ML-DFT-r2SCAN gives silver metaniobate (AgNbO3) in P21/c an electron band mass of 1.52 mₑ. ML-DFT-r2SCAN predicts that SrAg2ZnF8 in P-1 has an electron band mass of 13.1 mₑ. ML-r2SCAN+U predicts that the actinium nickel plutonium oxide AcNiPuO6 in P312 has an electron band mass of 16.7 mₑ. ML-DFT-r2SCAN gives AuAl2O2(SbO4) in Cc an electron band mass of 0.61 mₑ. ML-DFT-r2SCAN gives the strontium bismuth hafnium oxide SrBi2HfO6 in Cm an electron band mass of 0.51 mₑ. ML-r2SCAN+rVV10 gives C11H12Br4O in P-1 an electron band mass of 4.8 mₑ. ML-r2SCAN+rVV10 predicts that the strontium tin chloride SrSnCl4 in I-4m2 has an electron band mass of 0.48 mₑ. ML-DFT-r2SCAN predicts that the sodium gallium antimonide Na3GaSb2 in Ibam has an electron band mass of 0.56 mₑ. ML-r2SCAN+rVV10 predicts that C24H40N2Si2 in P-1 has an electron band mass of 6.0 mₑ. ML-r2SCAN+rVV10 predicts that B12H8FeN4S2 in C2/c has an electron band mass of 9.0 mₑ. ML-r2SCAN+rVV10, without spin-orbit coupling, over all directions gives the titanium tin selenide TiSnSe3 in R-3 an electron band mass of 1.40 mₑ. ML-r2SCAN+rVV10 gives C19H15FeClO3 in P-1 an electron band mass of 10.2 mₑ. ML-r2SCAN+rVV10, without spin-orbit coupling, over all directions gives C18H20Br2N4O6 in P-1 an electron band mass of 6.9 mₑ. ML-HSE06 with spin-orbit coupling where it matters, over all directions predicts that Cs3Sc4Zn8AgO16 in Pm has an electron band mass of 0.47 mₑ. ML-DFT-r2SCAN predicts that BaAl2Si6O16 in P1 has an electron band mass of 0.52 mₑ. ML-DFT-r2SCAN gives SmAlCu3BTe5S in P-1 an electron band mass of 0.68 mₑ. ML-DFT-r2SCAN predicts that CsNp(SO4)2 in P21/c has an electron band mass of 35 mₑ. ML-DFT-r2SCAN predicts that the magnesium cobalt chromium sulfide MgCoCrS4 in Imma has an electron band mass of 0.77 mₑ. ML-r2SCAN+U predicts that MnBO3 in R-3 has an electron band mass of 2.07 mₑ. ML-r2SCAN+rVV10 predicts that the magnesium indium bromide MgIn2Br6 in C2/m has an electron band mass of 0.76 mₑ. ML-DFT-r2SCAN gives Ca3BN3 in I212121 an electron band mass of 0.41 mₑ. ML-r2SCAN+U predicts that NaCoTaO4 in P21/c has an electron band mass of 3.3 mₑ. ML-DFT-r2SCAN predicts that the potassium niobium chromium oxide KNbCrO6 in P-31c has an electron band mass of 7.6 mₑ. ML-r2SCAN+rVV10 predicts that ordered Hf0.5Zr0.5Cl4 in P2 has an electron band mass of 5.6 mₑ.